Estimates, from a fitted model

Each compound, then its ML-estimated energy gap [eV]
LaAlTeO₆, 4.95
Mg₀.₀₀₅Cd₀.₄₉₅Al₂.₂₅Ag₀.₂₅Te₄, 1.78
cesium hafnium bromide, 4.20
AlV(SO₄)₂, 2.85
MgTm₁.₈₈Lu₀.₁₂Se₄, 2.54
NiSO₃, 3.79
NdB2WN5, 2.55
potassium trithiostannate, 2.84
Ba3AlO4Br, 5.00
Ti₀.₀₈Sn₀.₉₂O₂, 3.91
K₂.₅₅Rb₀.₄₅Sb₂Au₃, 1.15
Ge₂As₂Te₂Se₃, 0.92
BaEuAg₃SnO₆, 2.49
Nd2S2.1Se0.9, 2.51
CdAl₀.₂Ga₀.₈BiTe, 0.36
MoS0.15Se1.85, 1.53
Mg0.8Mn0.2Te, 2.89
Ga₃O₅Rb, 4.56
Cd₀.₉Hg₀.₁Te, 1.11
CaAl₀.₄In₁.₆Se₄, 2.36
SrNbS₂N, 1.27
BaS₀.₉Se₀.₁, 3.55
Cs₀.₉₈Rb₀.₀₂IO₂F₂, 4.55
Ca₃In₂(TaO₄)₄, 4.09
CuKS, 2.06
Bi₃Te₃I₂Cl₅, 1.13
CsYbCdS3, 2.74
Bi₀.₈₆As₁.₁₄Se₃, 0.95
GdGa₀.₄Al₀.₆O₃, 6.35
KS₀.₁Te₀.₉, 1.35
CrBi2(BaO2)6, 1.90
Rb₂ZnS₂, 3.96